Estimates from a network trained on simulations:

When Hf15RuO32 in P1 is calculated with ML-r2SCAN meta-GGA, the effective mass of holes is 14.8 m₀.
When the neutral vanadium vacancy (Vac_V) in Pb2PoO2(VO4)2 in P-1, no. 2 (under vanadium-rich conditions) is calculated with ML-r2SCAN meta-GGA, the ΔEf is 11.32 eV.
We ran ML-r²SCAN+rVV10 on a hexagonal Sr3GaN3 (10-11)/AgYTe2 (101) (I-42d) junction (remark: this method failed a lab check) and found that its W_sep is 1.25 J/m^2.
When an Ag (110) contact to 1L-MoSi2N4 is calculated with ML-r²SCAN+rVV10 with HSE06 band edges (remark: this method failed a lab check), the n-type SBH is 0.03 eV.
We ran ML-r²SCAN+rVV10 on glassy Si70B10C20 (at.%, density 2.531 g/cm³) (remark: a learned potential made the glass) and found that its formation energy per atom is 0.27 eV atom⁻¹.
We ran ML-r2SCAN meta-GGA on Ba2ScF8 in C2/m (remark: without LO-TO splitting) and found that its maximum zone-center phonon frequency (no LO-TO splitting) is 491 1/cm.
We ran ML-r2SCAN meta-GGA on MgNi2Ga (001) in P4/mmm, no. 123 and found that its workfunction is 3.28 eV.
We ran ML-r2SCAN meta-GGA on the neutral N vacancy (Vac_N) in Hf2VN4 in P-1, no. 2 (under nitrogen-rich conditions) and found that its ΔEf is 2.19 eV.
We ran ML-r²SCAN+rVV10 on Fr2MgBi2Te5 (100) in P2_1, no. 4 and found that its surface energy is 0.27 J/m^2.
We ran ML-r²SCAN+rVV10 on CrSnTeO8 in P-1 and found that its compression modulus is 45.3 GPa.
We ran ML-HSE06 + spin-orbit coupling on the Si/Al0.8125Ga0.1875As0.875P0.125 heterojunction grown on GaAs(110) (remark: this method failed a lab check) and found that its VBO (Si − Al0.8125Ga0.1875As0.875P0.125) is 0.42 eV.
When the (11-1) surface of Hf2Ti2Ni7AgMo4 in P2/m is calculated with ML-r2SCAN meta-GGA, the workfunction is 4.25 eV.
We ran ML-r2SCAN meta-GGA on the InAlP2 (001)–Sc2Pt interface and found that its interface energy E_int is -0.57 J/m^2.
We ran ML-r²SCAN+rVV10 on Pd3FeIn8 in C2/m, no. 12 and found that its estimated bandgap energy is 0.00 eV.
We ran ML-r²SCAN+rVV10 on K4Ag2InAlAs4 in I222, no. 23 and found that its effective mass of holes is 0.60 m₀.
When MgS0.25Se0.75/In0.75Ga0.25As0.0625P0.9375 on Al0.5625Ga0.4375Sb(110) is calculated with ML-HSE06 + spin-orbit coupling (remark: this method failed a lab check), the CBO (In0.75Ga0.25As0.0625P0.9375 − MgS0.25Se0.75) is -0.95 eV.
When the AlP/In0.25Al0.75As0.375Sb0.625 heterojunction grown on AlAs0.25Sb0.75(001) is calculated with ML-HSE06 + spin-orbit coupling (remark: this method failed a lab check), the CBO (In0.25Al0.75As0.375Sb0.625 − AlP) is 0.90 eV.
When the 4H-SiC (0001)–ZrC interface is calculated with ML-r²SCAN with HSE06 band edges (remark: this method failed a lab check), the n-type SBH is 1.80 eV.
When an orthorhombic SnS (100)/orthorhombic Ca2Al2O5 (010) junction is calculated with ML-r²SCAN+rVV10 with HSE06 band edges, the VBO (SnS − Ca2Al2O5) is 2.60 eV.
We ran ML-r²SCAN+U on K4FeO4 in P-1, no. 2 (remark: without LO-TO splitting) and found that its maximum zone-center phonon frequency (no LO-TO splitting) is 678 1/cm.
We ran ML-r²SCAN+rVV10 with HSE06 band edges on Zn(0001) on CaO(001) (rock salt structure) and found that its n-type SBH is 2.61 eV.
When Sr3Nb5O14N in P2 is calculated with ML-r²SCANh, the estimated bandgap energy is 2.64 eV.
We ran ML-r2SCAN meta-GGA on BaZn7Fe2O11 in Ccc2, no. 37 (at T = 300 K) and found that its κL (isotopically pure) is 4.0 W/(m K).
We ran ML-r²SCAN+rVV10 on glassy 37.8Bi2O3·42.5ZrO2·19.7Al2O3 (remark: a learned potential made the glass) and found that its Young's modulus (Y) is 76 GPa.